Surrogate-model predictions

* Cmcm YSi(001) on P4/mmm CuAu(001): ML-estimated r²SCAN+rVV10 work per unit area to separate the interface into two free surfaces 2.92 J m⁻²
* Pm-3n V3Sn(111) on Fm-3m ThO2(111): ML-estimated r²SCAN+rVV10 (remark: this method failed a lab check: work of separation) work per unit area to separate the interface into two free surfaces 2.32 J m⁻²
* Im3̄m Nb(110) grown on Pnma CaTiO₃(010): ML-estimated r²SCAN+rVV10 (remark: this method failed a lab check: work of separation) work per unit area to separate the interface into two free surfaces 2.51 J m⁻²
* Fm3̄m ZrB₁₂(110) grown on C2/c Pd₅B₂(100): ML-estimated r²SCAN+rVV10 work per unit area to separate the interface into two free surfaces 3.24 J m⁻²
* I4₁/amd MoB(001) grown on R3̄ BiI₃(0001): ML-estimated r²SCAN+rVV10 (remark: this method failed a lab check: work of separation) work per unit area to separate the interface into two free surfaces 0.5 J m⁻²
* I4̄2d MgGeP₂(110) grown on P6̄m2 GaSe(0001): ML-estimated r²SCAN+rVV10 work per unit area to separate the interface into two free surfaces 0.21 J m⁻²
* P6/mmm MgB₂(101̄1) grown on Pm3̄m YbHg(100): ML-estimated r²SCAN+rVV10 work per unit area to separate the interface into two free surfaces 2.01 J m⁻²
* Pm3̄n Nb₃Sn(110) grown on Fddd Sc₂Se₃(001): ML-estimated r²SCAN+rVV10 (remark: this method failed a lab check: work of separation) work per unit area to separate the interface into two free surfaces 2.16 J m⁻²